Q: What does an ML model of the study of a defect (r2SCAN, against HSE06's band edges, with one trapped carrier's self-interaction removed) give for Sr substituting for Ag in Ag2SiP2 in I-42d, No. 122 (remark: further charges may be stable)?
A: The E_form (mid-gap Fermi level, growth conditions favoring the defect) is 1.87 eV.

Task: estimate the ML-r2SCAN with HSE06 band edges result for a Ba monovacancy in barium gallate in P4_122, No. 91 (under the most favorable growth conditions for the defect) (remark: further charges may be stable).
Answer: midgap formation energy 2.47 eV

Q: What does ML-r2SCAN with HSE06 band edges give for an interstitial H atom in HgAlPS in R3m, No. 160 (under the most favorable growth conditions for the defect) (remark: further charges may be stable)?
A: The midgap formation energy is 1.17 eV.

Q: What does an ML model of the study of a defect (r2SCAN+rVV10, against HSE06's band edges) give for F substituting for Se in bismuth selenide in Pnma, No. 62 (remark: further charges may be stable)?
A: The E_form (mid-gap Fermi level, growth conditions favoring the defect) is 0.26 eV.

Q: What does ML-r2SCAN with HSE06 band edges give for N substituting for Te in IrPbTe in P2_1/c, No. 14 (under the most favorable growth conditions for the defect) (remark: further charges may be stable)?
A: The midgap formation energy is 4.47 eV.

Task: estimate the ML-r2SCAN+rVV10 with HSE06 band edges result for O substituting for S in HgCd2S3 in Cc, No. 9 (under the most favorable growth conditions for the defect) (remark: further charges may be stable).
Answer: midgap formation energy 0.91 eV

Task: estimate the ML-r2SCAN+rVV10 with HSE06 band edges result for I substituting for Te in Mg2Cd2TeSe3 in C2, No. 5 (under the most favorable growth conditions for the defect) (remark: further charges may be stable).
Answer: midgap formation energy -0.02 eV

Q: What does an ML model of the study of a defect (r2SCAN, against HSE06's band edges) give for Pd substituting for Sn in magnesium metastannate in R-3, No. 148 (remark: further charges may be stable)?
A: The E_form (mid-gap Fermi level, growth conditions favoring the defect) is 0.63 eV.